Estimated by a model fitted to DFT

When Pnma TiB(101) on Fm-3m HoS(100) is calculated with estimated r²SCAN+rVV10, the work of separation is 2.29 J/m².
We ran estimated r²SCAN+rVV10 on a film of tetragonal lanthanum oxychloride (001) on cubic scandium fluoride (110) and found that its work of separation is 0.79 J/m².
When a film of cubic holmium monotelluride (100) on chalcopyrite copper indium telluride (110) is calculated with estimated r²SCAN+rVV10 (remark: this method failed a lab check: work of separation), the work of separation is 0.83 J/m².
We ran estimated r²SCAN+rVV10 on a film of hexagonal niobium nitride (101̄1) on hexagonal scandium monotelluride (101̄0) and found that its work of separation is 1.67 J/m².
We ran estimated r²SCAN+rVV10 on a film of hexagonal gallium nitride (101̄0) on antiperovskite K₃OI(100) and found that its work of separation is 1.67 J/m².
We ran estimated r²SCAN+rVV10 on a film of NaTl-type LiGa(100) on cubic TiPtGe(100) (remark: this method failed a lab check: work of separation) and found that its work of separation is 2.53 J/m².
When a film of orthorhombic Ir₂Si(001) on orthorhombic ruthenium diboride (110) is calculated with estimated r²SCAN+rVV10, the work of separation is 4.42 J/m².
When a film of tetragonal NbPd₃(101) on orthorhombic ruthenium diboride (100) is calculated with estimated r²SCAN+rVV10, the work of separation is 4.66 J/m².